{"compound": "ErTe2Tl", "space_group": "R-3m", "system": "neutral tellurium-site vacancy (V_Te), Te-rich conditions", "method": "ML-r2SCAN+rVV10", "formation enthalpy [eV]": 3.87}
{"compound": "As2Li4Ru6STe2", "space_group": "P4_2/mmc", "method": "ML-r²SCAN", "average linear thermal expansion coefficient at 300 K [×10⁻⁶ K⁻¹]": 13.7}
{"compound": "junction between Al0.25Ga0.75As0.5P0.5 and GaP0.625As0.375, (001) orientation, at the in-plane lattice constant of GaAs", "method": "ML-HSE06 with spin–orbit coupling", "remark": "this method failed a lab check", "conduction band offset ΔE_c (positive if lower in the first layer) [eV]": -0.01}
{"compound": "amorphous GeTeSe (atomic ratio Ge:Te:Se = 38:37:25)", "method": "ML-r²SCAN", "remark": "a learned potential made the glass", "ε_s": 19.1}